README: all listed values are machine-learned estimates of what the stated method would give and should not be cited as calculations or measurements. Some random noise has been added.

As for a layer of Ag(111) on a substrate of HfO₂(101) (tetragonal zirconia structure) with 1.1e15 atoms/cm² of phosphorus sandwiched between them (remark: not checked against measurements), the work of separation (relaxed, with the impurity staying on whichever surface gives the lower energy) with ML-DFT (r2SCAN) comes out at about 0.6 J m-2.
In ML-DFT (r2SCAN), the segregation energy (minimum dopant energy over interface sites minus its energy within the semiconductor) associated with the bismuth-on-Ge substitution in the interfacial region of Rh (fcc)/Ge(110) (remark: an idealized interface) is -1.38 eV.
The table lists the ML-hybrid DFT (HSE06) incremental interstitial binding energy for the complex formed when an extra fluorine atom between lattice sites joins a monovacancy with three As substituted in its first shell in diamond cubic Si (Fd-3m, no. 227) (remark: all defects neutral) as 2.59 eV.
Entry for the In_Cd-Cr_i complex in cubic cadmium telluride: ML-hybrid DFT (HSE06) binding energy (positive if they attract) (between neutral defects) = 0.76 eV.
Result for a vacant site bordered by two Se in substitutional positions in germanium after capturing the carbon interstitial, ML-hybrid DFT (HSE06) level, interstitial trapping energy (energy before capture minus energy after, neutral charge states throughout): 1.9 eV.
The segregation energy (energy change on moving the dopant from inside the semiconductor to its most stable interface site) obtained with ML-DFT (r2SCAN) for one ruthenium atom in an interstitial position at the interface of Si(100) with an overlayer of Ni₃Sb (remark: an idealized interface) is -2.3 eV.
In the case of interstitial Na next to interstitial O in Si2N2O (Cmc21), the binding energy of the complex (energy cost of separating the pair) for neutral pair from neutral constituents from ML-hybrid DFT (HSE06) is 3.5 eV.
For the pair binding energy for neutral pair from neutral constituents (positive means attraction) for the vacancy–Hf complex (V<sub>Te</sub>–Hf<sub>Cd</sub>) in zinc-blende cadmium telluride (No. 216), the ML-hybrid DFT (HSE06) value is -0.2 eV.
The ML-hybrid DFT (HSE06) attachment energy (one extra neutral interstitial joining a neutral cluster, positive if bound) for interstitial chlorine added to a monovacancy with three S substituted in its first shell in diamond cubic Si (Fd-3m) is about 4.2 eV.
